Surrogate-model predictions

## baddeleyite-type HfO2, arsenic in place of one oxygen atom paired with strontium in place of one hafnium atom
surrogate HSE06 results
neutral complex dissociation energy: 3.83 eV